Predictions of a model fitted to DFT for real and hypothetical materials (not simulated directly).

Compound  Space group  System  Method  Remark  Result
Zr2Si on InAs(110)  -  -  ML-r2SCAN  -  interface energy 0.24 J/m²
trigonal Mn4LaB  #164  -  ML-r2SCAN  -  shear modulus 52 GPa
Mg3Zn6Ga  P21/m  -  ML-r2SCAN  -  plasma frequency 5.79 eV
Ni5Ga3 on Si(110)  -  -  ML-r2SCAN with HSE06 band edges  this method failed a lab check  electron barrier 0.51 eV
tetragonal Al6Au3La2  #131  -  ML-r2SCAN  -  predicted band gap 0.00 eV
Sc(NH3)(NH2)Br2  P21/c  -  ML-r2SCAN+rVV10  -  hole mass 2.84 m_e
orthorhombic CsBC7  #47  -  ML-r2SCAN  -  energy of formation -0.11 eV per atom
cubic BaB6 (barium hexaboride)  #221  -  ML-r2SCAN  without LO-TO splitting  top optical phonon 1118 cm⁻¹
SiO2–Ta2O5–TiO2 glass (70.5 mol% SiO2, 15.6 mol% Ta2O5, 13.9 mol% TiO2)  -  -  ML-r2SCAN  a learned potential made the glass  predicted gap with tail states 3.69 eV
Bi7Cu16NbO32  C2  -  ML-r2SCAN+U  -  energy of formation -1.06 eV per atom
cubic RhSi(100)/TiSi2(001) (Fddd) interface  -  -  ML-r2SCAN+rVV10  this method failed a lab check  work of separation 3.45 J/m²
CuZn(110)/MgO(001) (rock salt structure)  -  -  ML-r2SCAN+rVV10 with HSE06 band edges  -  electron barrier 3.98 eV
K3BiMo2O9  Fddd  (111) surface, from the bulk band edges  ML-HSE06  -  ionization potential 5.88 eV
KDySe2  R-3m  Nb on Dy's site  ML-DD-RSH-CAM  further charges may be stable; 4f levels left out  transition level above valence band (+1/0) 1.52 eV
R-3m MgAl2Se4(0001) on F-43m LiZnN(110)  -  -  ML-r2SCAN+rVV10 with HSE06 band edges  -  valence offset (film less substrate) -1.17 eV
trigonal NiTe2(0001)/hexagonal Ba4Ta2O9(0001) interface  -  -  ML-r2SCAN+rVV10  this method failed a lab check  work of separation 0.27 J/m²